Machine-learning estimates, not calculations

{"formula": "3C-silicon carbide", "case": "indium diffusing interstitially, singly positive", "xc": "ML-r²SCAN", "migration barrier [eV]": 1.73}